A fitted model's guesses for materials that may not exist (not first-principles results).

When C8H22MnSi2 [P-1] is calculated with ML-DFT-HSE06, the optical dielectric constant is 2.6.
When AlCa2F7 [Pnma] is calculated with ML-DFT-HSE06, the optical dielectric constant is 2.0.
We ran ML-DFT-HSE06 on MgSO4 [F-43m] and found that its optical dielectric constant is 1.9.
When Sr4MgO5 [P3m1] is calculated with ML-r²SCANh, the optical dielectric constant is 3.2.
We ran ML-DFT-r2SCAN on Ca2BiSbO6 [R3] and found that its optical dielectric constant is 4.4.
When SrO2F [C2/c] is calculated with ML-r²SCAN+U and PBEsol+U, the optical dielectric constant is 2.8.
We ran ML-r²SCAN+U and HSE06 on RuMoHg3Sr3Na2O12 [Pm] and found that its optical dielectric constant is 4.1.
When SnSb2Se6 [P21/c] is calculated with ML-r²SCAN and r²SCAN+rVV10, the optical dielectric constant is 12.
When ZrV3O8 [Cc] is calculated with ML-DFT-HSE06, the optical dielectric constant is 5.0.
When AgLuO2 [P63/mmc] is calculated with ML-DFT-r2SCAN, the ε∞ (r2SCAN) is 4.7.
We ran ML-DFT-r2SCAN on LaSi3As5 [Ima2] and found that its ε∞ (r2SCAN) is 14.
We ran ML-DFT-r2SCAN on InCsSb4 [Fdd2] and found that its optical dielectric constant is 11.
When Mn3CdTe4 [P-43m] is calculated with ML-r²SCAN and r²SCAN+rVV10, the optical dielectric constant is 6.7.
When LaCs3F6 [C2/m] is calculated with ML-DFT-r2SCAN, the ε∞ (r2SCAN) is 2.2.
We ran ML-DFT-r2SCAN on Y2O2S [P-3m1] and found that its optical dielectric constant is 4.7.
When Bi3CrTaO10 [I-42d] is calculated with ML-DFT-r2SCAN, the ε∞ (r2SCAN) is 5.9.
When Pb2OBr2 [P42/nmc] is calculated with ML-DFT-r2SCAN, the optical dielectric constant is 5.2.
We ran ML-r²SCAN+U and HSE06 on FeBiBa2O5 [Cmc21] and found that its optical dielectric constant is 4.4.
When Au2SiO3 [Cmcm] is calculated with ML-DFT-r2SCAN, the ε∞ (r2SCAN) is 4.8.
When Bi2OS2 [Cmc21] is calculated with ML-r²SCAN and r²SCAN+rVV10, the optical dielectric constant is 10.
We ran ML-r²SCAN and HSE06 on K3Fe6Sb2Se10S2 [P21/m] and found that its optical dielectric constant is 7.0.
When Ba2Mo2O5F8 [P21/m] is calculated with ML-DFT-r2SCAN, the optical dielectric constant is 2.8.
When Ti4Li2O9 [I-4] is calculated with ML-DFT-r2SCAN, the optical dielectric constant is 4.7.
When CaCdMg30O32 [P4/mmm] is calculated with ML-DFT-HSE06, the optical dielectric constant is 3.0.